Estimated by a model fitted to DFT

With estimated r²SCAN+rVV10, we obtain for C2 BaTi2O5(001) on Fddd Sc2Se3(001) a work per unit area to separate the interface into two free surfaces of 0.71 J m⁻².
Calculations on tetragonal SrO<sub>2</sub>(001) on sulvanite-type Cu<sub>3</sub>VSe<sub>4</sub>(100) with estimated r²SCAN+rVV10 yield a work per unit area to separate the interface into two free surfaces of 0.58 J m⁻².
With estimated r²SCAN+rVV10, we obtain for monoclinic Hf<sub>2</sub>Te(100) on cubic C(110) (remark: this method failed a lab check: work of separation) a work per unit area to separate the interface into two free surfaces of 3.21 J m⁻².
With estimated r²SCAN+rVV10, we obtain for orthorhombic YF<sub>3</sub>(101) on chalcopyrite CaGeN<sub>2</sub>(110) a work per unit area to separate the interface into two free surfaces of 0.92 J m⁻².